ML-DFT-r2SCAN predicts that the (1 5 1) face of orthorhombic MnRh4 in Cmmm, No. 65 has a surface energy of 2.29 J/m². ML-r2SCAN+rVV10 predicts that the (10-10) face of hexagonal Mn5TcBi3 in P6_3/mcm, No. 193 has a surface energy of 0.66 J/m². ML-DFT-r2SCAN predicts that the (11-23) face of rhombohedral ordered In0.25Al0.75As in R3m, No. 160 has a surface energy of 0.90 J/m². ML-DFT-r2SCAN predicts that the (11-20) surface of Ta5Ti6Si2N5 in P63/m has a surface energy of 2.45 J/m². ML-r2SCAN+rVV10 predicts that the (1 1 0) face of orthorhombic GaAl2P3 in Imm2, No. 44 has a surface energy of 1.12 J/m². ML-DFT-r2SCAN predicts that the (1 3 1) face of orthorhombic Cr5B6 in Cmmm, No. 65 has a surface energy of 2.53 J/m². ML-DFT-r2SCAN predicts that the (0 1 0) face of orthorhombic BiSbS3 in Pna2_1, No. 33 has a surface energy of 0.23 J/m². ML-DFT-r2SCAN gives the (1 0 0) face of tetragonal CuSi2GeAs4 in I-4, No. 82 a surface energy of 0.60 J/m². ML-DFT-r2SCAN gives the (11-20) surface of Hf5GaGe3 in P63/mcm a surface energy of 1.87 J/m². ML-DFT-r2SCAN gives the (1 0 0) face of tetragonal HfScSi in P4/nmm, No. 129 a surface energy of 1.79 J/m². ML-DFT-r2SCAN gives the (1 1 0) face of tetragonal La4ZrRh5 in P4/mmm, No. 123 a surface energy of 1.00 J/m². ML-DFT-r2SCAN predicts that the (20-23) surface of W2MoSe2S4 in P-6m2 has a surface energy of 1.37 J/m².